ML-r2SCAN predicts that Zr4Rh3Ir (I4/mmm) has a resistivity × MFP along the best axis of 7.5 ×10⁻¹⁶ Ω m².

ML-r2SCAN gives KCu14Ag3 (Cmmm) a resistivity × MFP along the best axis of 10.0 ×10⁻¹⁶ Ω m².

ML-r2SCAN gives trigonal Ti8In4OCo3 (P-3m1) a resistivity × MFP along the best axis of 27.5 ×10⁻¹⁶ Ω m².

ML-r2SCAN gives LaZnTiSn2 (C2/c) a resistivity × MFP along the best axis of 40.5 ×10⁻¹⁶ Ω m².

ML-r2SCAN predicts that orthorhombic In3Rh4Nd2 (Cmce) has a resistivity × MFP along the best axis of 21.6 ×10⁻¹⁶ Ω m².

ML-r2SCAN gives Ho3CoRh (P21/m) a resistivity × MFP along the best axis of 24.5 ×10⁻¹⁶ Ω m².

ML-r2SCAN+rVV10 gives monoclinic Cu3Ti2 (C2/m) a resistivity × MFP along the best axis of 16.3 ×10⁻¹⁶ Ω m².

ML-r2SCAN predicts that Fe6ZnInN2 (R-3m) has a resistivity × MFP along the best axis of 20.9 ×10⁻¹⁶ Ω m².

ML-r2SCAN gives rhombohedral Au5PdGa12In3 (R3) a resistivity × MFP along the best axis of 13.7 ×10⁻¹⁶ Ω m².

ML-r2SCAN predicts that Hf2S3 (Cc) has a resistivity × MFP along the best axis of 14.8 ×10⁻¹⁶ Ω m².

ML-r2SCAN gives orthorhombic AlY5Sr6 (Cmmm) a resistivity × MFP along the best axis of 36.9 ×10⁻¹⁶ Ω m².

ML-r2SCAN predicts that tetragonal YHfSnP3Ir4 (P-4m2) has a resistivity × MFP along the best axis of 20.5 ×10⁻¹⁶ Ω m².